Estimates for ideal, clean interfaces

{"formula": "Ba(110) in contact with IrO₂(101)", "xc": "estimated r²SCAN+rVV10", "remark": "this method has passed no lab check, and failed one on pairs that react", "work of separation (WoS) [J m⁻²]": 3.14}
{"formula": "Ce(111) on SnO2(110) (rutile structure)", "xc": "estimated r²SCAN+rVV10", "remark": "this method failed a lab check: a work of adhesion's change between two substrates", "work of separation (WoS) [J m⁻²]": 3.18}
{"formula": "R-3m BaNiF6(10-10) on I41/a CaZnF4(112)", "xc": "estimated r²SCAN+rVV10", "work of interfacial separation [J m⁻²]": 0.62}
{"formula": "Pmn2₁ WTe₂(001)/Cmcm ScSi(111) interface", "xc": "estimated r²SCAN+rVV10", "work of interfacial separation [J m⁻²]": 0.67}
{"formula": "Pnma ZrPtGe(001)/R3m GeTe(11-20) interface", "xc": "estimated r²SCAN+rVV10", "remark": "this method failed a lab check: work of separation", "work of interfacial separation [J m⁻²]": 1.57}
{"formula": "Au(001) in contact with TiAl-ended Ti₃AlC(111)", "xc": "estimated r²SCAN+rVV10", "remark": "this method has passed no lab check, and failed one on pairs that react", "work of separation (WoS) [J m⁻²]": 3.92}
{"formula": "P6₃/mmc Hf(10-10)/P6₃/mmc CuS(0001) interface", "xc": "estimated r²SCAN+rVV10", "work of interfacial separation [J m⁻²]": 4.04}
{"formula": "Pbcn V₂C(111)/R-3m PtCoO₂(01-12) interface", "xc": "estimated r²SCAN+rVV10", "work of interfacial separation [J m⁻²]": 3.78}
{"formula": "P4/mmm FePd(001)/I-4 Ni₃P(110) interface", "xc": "estimated r²SCAN+rVV10", "work of interfacial separation [J m⁻²]": 3.84}
{"formula": "P4/mmm Ba₂Nb₅O₉(001)/Fm-3m CaSe(100) interface", "xc": "estimated r²SCAN+rVV10", "remark": "this method failed a lab check: work of separation", "work of interfacial separation [J m⁻²]": 1.39}
{"formula": "Pnma NiSi(011)/I4₁/amd TbAsO₄(110) interface", "xc": "estimated r²SCAN+rVV10", "remark": "this method failed a lab check: work of separation", "work of interfacial separation [J m⁻²]": 1.3}
{"formula": "I4/mcm Mo₂B(211)/Fm-3m CaSe(100) interface", "xc": "estimated r²SCAN+rVV10", "remark": "this method failed a lab check: work of separation", "work of interfacial separation [J m⁻²]": 1.43}